Values estimated by a neural network for real and hypothetical materials (not simulated directly)

| Crystal | Space group | Theory | Birefringence |
|---|---|---|---|
| La2BiCuTe5 | Pnma | ML-HSE06 hybrid DFT | 0.185 |
| nickel molybdate (NiMoO4) | C2/m | ML-HSE06 hybrid DFT | 0.075 |
| germanium(IV) fluoride (GeF4) | P42/m | ML-r2SCAN meta-GGA | 0.017 |
| TlBiMg2O6 | R3 | ML-r2SCAN meta-GGA | 0.047 |